ML-DFT-HSE06 predicts that orthorhombic Sr$_5$N$_4$ (Cmce) has a predicted electronic band gap of 1.21 eV.

ML-r2SCAN+rVV10 with HSE06 band edges predicts that Cu(110) (Fm$\bar{3}$m) on an InS(100) (Pnnm) substrate (remark: this method failed a lab check) has an E$_c$ − E$_F$ at the interface of 0.09 eV.